Machine-learning estimates for real and hypothetical materials.

SrNiSi(VO4)3 in R3 by ML-r2SCAN+U => elastic constant C12 51 GPa